crystal  space group  method  reflectance at 450 nm [%]
BaAu11W  C2/m, No. 12  ML-r2SCAN  51.4